Estimates, from a fitted model

For each compound: ML-estimated out-of-plane lattice constant [Å]; ML-estimated thermal conductivity [W/mK]; ML-estimated formation enthalpy [eV/atom]; ML-estimated θ_D [kelvins]; ML-estimated melting temperature [kelvin]
hexagonal Sc-Zn compound ScZn₅ (P6/mmm, No. 191), 4.050 47.1 -0.31 393 1187
NaInS0.69Se1.31 (R-3m), 25.21 1.38 -1.01 249 1162
rhombohedral Cr6 O12 Sb1 (R-3, No. 148), 10.74 6.5 -2.20 615 1931
tetragonal Ce-Zr-Co compound Ce₂Zr₂Co (P4₂/mnm, No. 136), 5.91 2.35 -0.22 181 1059
hexagonal F3 Fe1 H3 Na3 O3 (P6₃/m, No. 176), 8.23 2.43 -2.00 401 747
CdSb2Se4 (I41/amd), 13.91 0.81 -0.35 165 862
hexagonal B3 Rh7 Sn4 (P6₃/m, No. 176), 4.839 23.6 -0.49 339 1616
tetragonal Nb₀.₇₃Ta₀.₂₇BO₄ (I4₁/amd, No. 141), 5.72 13.0 -2.89 748 1780